Approximate values: calculated results with some random noise added.

The approximate HSE06+SOC number for the barrier height for holes going from ZnS0.4375Se0.5625 to Al0.25Ga0.75As of ZnS0.4375Se0.5625/Al0.25Ga0.75As on GaAs(110) is about -1.0 eV.
We consider F-43m LiZnN (110) on a Fddd SrN6 (011) substrate, for which the approximate r²SCAN+rVV10 with HSE06 band edges barrier height for electrons going from SrN6 to LiZnN is -0.8 eV.
The value we adopt for the approximate r²SCAN+rVV10 with HSE06 band edges barrier height for holes going from NaCl to SiGe of Fm-3m NaCl(110) on F-43m SiGe(110) is -4.13 eV.
In this work, the energy required to form a vacancy for V_Pt-mediated Zn_Pt diffusion in Pt at the approximate r2SCAN meta-GGA level is about 0.1 eV.
We report the approximate r2SCAN meta-GGA migration barrier for 3D percolation for Fe migration by the interstitial mechanism in BN (F-43m, zinc-blende, charge +2) (remark: At the highest saddle the closed shell isn't the lowest electronic state) as 3.5 eV.
What does approximate r2SCAN meta-GGA give for the change in the band discontinuities (Si0.75Ge0.25 minus silicon) of Pb in place of Ge or Si at the interface of Si0.75Ge0.25 on Si(110) (1.19×10¹⁴ per cm²) (remark: the alloy is an ordered stand-in)? about 0.0 eV.
In approximate r2SCAN meta-GGA, the migration barrier for 3D percolation associated with Sb migration by the interstitial mechanism in Sc2O3 (Ia-3, bixbyite, charge +5) (remark: r2SCAN's barrier changed by +0.54 eV from the smaller supercell to the larger, so it may not be converged in the cell's size) is 3.61 eV.
Result for O-site C neighboring an O monovacancy in ferroelectric orthorhombic HfO2 (remark: the host may rearrange around C_O–v_O(+6); C_O–v_O(+6) may not be converged), approximate HSE06 hybrid DFT level, metastable (6+/5+) charge transition level below the CBM: 3.38 eV.
Next is Hf-site In neighboring Hf-site Sc in monoclinic HfO2 (P21/c), where approximate r2SCAN meta-GGA puts the pairing energy (> 0 is attractive) for In_Hf[−] + Sc_Hf[−] → (In_Hf-Sc_Hf)[2−] at -0.15 eV.
In the approximate HSE06 hybrid DFT description of V_In-mediated Y_In diffusion in InP (q = -3), the migration barrier for 3D percolation is about 2.1 eV.
Within approximate HSE06 hybrid DFT, the (+/0) charge transition level above the VBM for Si-site Al in zircon (ZrSiO4) comes to 0.1 eV.
With the approximate r2SCAN meta-GGA functional, the segregation energy at the most favorable site for C in Ru at 400 K works out to -1.93 eV.
Estimated E_seg relative to the bulk for P_Si at the a-Co0.50Si0.50/Si contact (plane 4, site 2, 4 Si neighbours, sample 1) (approximate HSE06+SOC): -0.65 eV.
If approximate HSE06 hybrid DFT is used for Be in place of Ge or Si at the interface of Si0.5Ge0.5 on Ge(001) (1.55×10¹⁴ per cm²) (remark: the alloy is an ordered stand-in), the resulting partitioning energy (bulk Si0.5Ge0.5 minus bulk Ge) is about 0.67 eV.
In approximate HSE06 hybrid DFT, the (−/3−) charge transition level above the VBM associated with Sr on Hf's site next to Y on Hf's site in monoclinic HfO2 (P21/c) (remark: the host may rearrange around Sr_Hf–Y_Hf(-1)) is 1.58 eV.
